Estimated by a model fitted to DFT

With ML-r2SCAN, we obtain for Fe_int^+3 in rock-salt MgO a migration barrier of 0.84 eV.
With ML-predicted HSE06, we obtain for the nearest-neighbour configuration of Te at a site normally held by O and one Sc atom in place of a host Hf atom in Hf0.5Zr0.5O2 in hafnia's polar orthorhombic form, with Hf and Zr in alternate (001) planes a Fermi-level-dependent binding energy at mid-gap of 0.36 eV.
With ML-estimated HSE06, we obtain for the C_Al-Si_O complex in alpha-Al2O3 [R-3c] (remark: shallow levels aren't counted) a 0/-1 thermodynamic level below the CBM of 4.04 eV.
Calculations on La on the Hf sublattice as a nearest neighbour of one Lu atom in place of a host Hf atom in hafnon (HfSiO4) with surrogate HSE06 yield a complex binding energy, La_Hf(-1) + Lu_Hf(-1) → La_Hf–Lu_Hf(-2) of -0.31 eV.